Machine-learning estimates, not calculations

Cmcm ZrGe2(010) on Pm-3m MgAg(100) | surrogate r²SCAN+rVV10 | work of separation W_sep 2.14 J m-2
P4/mmm TiAlN2(001) [rock salt (100)] on P-3m1 Ta2C(10-10) | surrogate r²SCAN+rVV10 | work of separation W_sep 3.27 J m-2
MgAl2O4(111) (Fd-3m) with a Na(111) (Im-3m) overlayer | surrogate r²SCAN+rVV10 (remark: this method failed a lab check: work of separation) | work of separation W_sep 2.06 J m-2
V(110) (Im-3m) with a TaNi3(001) (Pmmn) overlayer | surrogate r²SCAN+rVV10 | work of separation W_sep 5.15 J m-2
Fm-3m BaTe(100) on P4/mmm K2PdCl4(201) | surrogate r²SCAN+rVV10 | work of separation W_sep 0.24 J m-2
Ga(001) (Cmce) with a NbRu(111) (P4/mmm) overlayer | surrogate r²SCAN+rVV10 | work of separation W_sep 3.95 J m-2
Bi2Te2S(0001) (R-3m) with a Tm2O2S(01-11) (P-3m1) overlayer | surrogate r²SCAN+rVV10 | work of separation W_sep 0.31 J m-2
PbTiO3(100) (Pm-3m) with a CuS2(100) (Pa-3) overlayer | surrogate r²SCAN+rVV10 (remark: this method failed a lab check: work of separation) | work of separation W_sep 0.82 J m-2
Ir(110) (Fm-3m) with a PtCoO2(01-12) (R-3m) overlayer | surrogate r²SCAN+rVV10 | work of separation W_sep 3.15 J m-2
Pnma CaZrO3(010) on Cmc21 Sr2Nb2O7(010) | surrogate r²SCAN+rVV10 | work of separation W_sep 0.99 J m-2
TiSi2(021) (Cmcm) with a Fe3Si(100) (Fm-3m) overlayer | surrogate r²SCAN+rVV10 | work of separation W_sep 4.06 J m-2
Ti2N(110) (P4_2/mnm) with a MnSb(10-11) (P6_3/mmc) overlayer | surrogate r²SCAN+rVV10 | work of separation W_sep 3.33 J m-2
I4/mmm In(101) on R-3c Fe2O3(0001) | surrogate r²SCAN+rVV10 (remark: this method failed a lab check: work of separation) | work of separation W_sep 1.36 J m-2
Pb(110) (Fm-3m) with a Ni3Se2(01-12) (R32) overlayer | surrogate r²SCAN+rVV10 | work of separation W_sep 1.21 J m-2
BaCu2O2(100) (I4_1/amd) with a TiAl(101) (P4/mmm) overlayer | surrogate r²SCAN+rVV10 (remark: this method failed a lab check: work of separation) | work of separation W_sep 2.1 J m-2
ZrC(100) (Fm-3m) with an Ag3Sn(001) (Pmmn) overlayer | surrogate r²SCAN+rVV10 | work of separation W_sep 1.61 J m-2